None of the values below was calculated or measured; each is a machine-learned estimate of what the named method would yield. Some random noise has been added.

Here the binding energy for neutral pair from neutral constituents (positive means attraction) for a complex of Bi at the Si position and Al in an interstitial position (Bi_Si–Al_i) in zircon-type O4SiZr is given by ML-predicted HSE06 as 3.3 eV.
[ML-predicted HSE06] The E_b (isolated defects minus complex) for neutral pair from neutral constituents for P on O's site next to interstitial Cl in alpha-quartz GeO2 (P3121) is about 2.7 eV.
If you need the binding energy (neutral defects, positive = bound) for the S_As-B_i associate in cubic boron monoarsenide (F-43m), ML-predicted HSE06 gives 1.3 eV.
With ML-predicted HSE06, the binding energy of the complex (neutral pair from neutral constituents, energy cost of separating the pair) for Cl on O's site next to interstitial S in alpha-quartz GeO2 (P3121) is 2.3 eV.
The short answer is that the ML-predicted HSE06 binding energy of the complex (energy cost of separating the pair) for neutral pair from neutral constituents for the complex formed by interstitial silver and interstitial lithium (Ag_i–Li_i) in sinoite (disilicon dinitride oxide) is 1.3 eV.
The binding energy of the complex (neutral defects, positive if bound) obtained with ML-predicted HSE06 for the (C$_\text{Zn}$–Y$_\text{Zn}$) defect complex in zinc-blende ZnS (F$\bar{4}$3m) is about 1.51 eV.
We consider a nearest-neighbor F_Te–Pt_Zn pair in cubic zinc telluride, for which the ML-predicted HSE06 binding energy (positive if they attract) (between neutral defects) is about 0.8 eV.
In this work, the binding energy (positive if they attract) (between neutral defects) for the gold–fluorine complex (Au_i–F_O) in beta-gallium sesquioxide (C2/m, #12) at the ML-predicted HSE06 level is 1.6 eV.
